Output of a DFT surrogate for real and hypothetical materials (not simulated directly):

Cd$_2$ZnSe$_3$ (Cmc2$_1$), (1 0 0) surface by ML-r2SCAN -> ionization energy 6.08 eV
BaMg$_2$As$_2$ (P$\bar{3}$m1), (11$\bar{2}$0) surface by ML-r2SCAN -> ionization energy 4.01 eV
Li$_2$ZrSn$_2$Te$_3$O$_{14}$ (P3), (01$\bar{1}$2) surface by ML-r2SCAN -> ionization energy 6.27 eV
AlSe (P2$_1$/c), (1 1 $\bar{1}$) surface by ML-r2SCAN+rVV10 -> ionization energy 5.70 eV
CsSrBr$_3$ (R$\bar{3}$), (10$\bar{1}$1) surface by ML-r2SCAN -> ionization energy 6.46 eV
Ba$_2$Mg$_2$Hf$_3$ZrO$_{12}$ (P4$_1$), (1 0 0) surface by ML-r2SCAN -> ionization energy 4.91 eV
InB3As4 (Fdd2), (331) surface by ML-r2SCAN+rVV10 -> ionization energy 5.10 eV
CaNi(SO$_3$)$_2$ (R$\bar{3}$), (10$\bar{1}$4) surface by ML-r2SCAN+U -> ionization energy 6.37 eV